Source of all values: a machine-learned model estimating the named method's output, not calculations or measurements. Some random noise has been added.

For the relaxed separation energy per unit area of an interface holding 7.0 C atoms per square nanometre between Sb(0001) and LaPO4(010) (monazite structure) (remark: not checked against measurements), ML-r2SCAN yields 0.06 J/m².
Note on an interface holding a sheet density of 5.3e14 Cl atoms per cm² between Pt(111) and A-type sesquioxide-type La2O3(0001) (remark: this method failed a lab check: a work of adhesion's change between two substrates): interfacial work of separation (both surfaces relaxed, impurity retained by the one that binds it more strongly) with ML-r2SCAN+rVV10 is about 0.71 J/m2.
If you need the relaxed separation work for Ag(111) in contact with MnP-type NiGe(111) across an interface containing an amount of S equivalent to 0.18 ML (remark: not checked against measurements), ML-r2SCAN gives 1.0 J/m2.
The ML-r2SCAN+rVV10 data give the impurity-modified work of separation for Na(110) bonded to Si-ended FeSi-type CoSi(111) with a sheet density of 1.3e15 C atoms per cm² in between (remark: this method has passed no lab check, and failed one on pairs that react) as 1.75 J/m2.
